Learned estimates of DFT results (not calculations).

We ran an ML model of the study of adsorption in HSE06+D4 (starting from r2SCAN's structures) on the (10-11) surface plane of trigonal AlMo4N5 (P3m1, #156) and found that its adsorption energy of H by HSE06+D4 is -1.27 eV. We ran ML-r2SCAN on the (221) surface plane of tetragonal Li2AcCu9 (P4/mbm, #127) and found that its adsorption energy of OOH by r2SCAN is 1.71 eV.